Crystal; Symmetry; Method; m_e* [m_0]
Ga2AlAsTe3; P2221; ML-r²SCAN; 0.206
orthorhombic CaNiCrSe(PSe4)2; Pnma; ML-r2SCAN+U; 2.34
orthorhombic Sr2PaPuO8; Cmmm; ML-r²SCAN; 13.0
rhombohedral Ba3Hg9W2O15; R-3m; ML-r²SCAN; 0.66
Ga3Al5O12; C2/m; ML-r2SCAN+U; 0.36
monoclinic KNdGeS4; P21; ML-r2SCAN+rVV10; 1.21
monoclinic MnB2O4; C2/c; ML-r2SCAN+U; 7.0
orthorhombic SrHo2O4; Pnma; ML-r²SCAN; 0.71
monoclinic Li2BeGeO4; C2/m; ML-r2SCAN+rVV10; 0.54
monoclinic C6H6F4N2O3; P21; ML-r2SCAN+rVV10; 6.9
KLiYCl5; C2/c; ML-r2SCAN+rVV10; 1.99
rhombohedral manganese disulfide; R-3m; ML-r2SCAN+U+rVV10; 0.88